Surrogate-model predictions

bcc tungsten (110)/Hf5Al3N (10-10) junction by ML-predicted r2SCAN+rVV10 -> interfacial work of separation 5.1 J/m^2
ZrRu (100)/trivanadium silicide (110) junction by ML-predicted r2SCAN+rVV10 -> interfacial work of separation 5.5 J/m^2
I4/mmm In(101) on P21/c MoO2(100) by ML-predicted r2SCAN+rVV10 -> interfacial work of separation 0.8 J/m^2
titanium silicon carbide (0001)/calcium iodide (0001) junction by ML-predicted r2SCAN+rVV10 (remark: this method failed a lab check: work of separation) -> interfacial work of separation 0.2 J/m^2
sodium (100)/TiRu (100) junction by ML-predicted r2SCAN+rVV10 -> interfacial work of separation 1.6 J/m^2
vanadium (110) bonded to yttrium tantalate (−111) by ML-predicted r2SCAN+rVV10 (remark: this method failed a lab check: a work of adhesion's change between two substrates) -> interfacial work of separation 2.2 J/m^2
gallium phosphide (110)/manganese(II) fluoride (100) junction by ML-predicted r2SCAN+rVV10 -> interfacial work of separation 0.5 J/m^2
Fm-3m ZrN(100) on P43212 Y2Ge2O7(001) by ML-predicted r2SCAN+rVV10 (remark: this method failed a lab check: work of separation) -> interfacial work of separation 1.8 J/m^2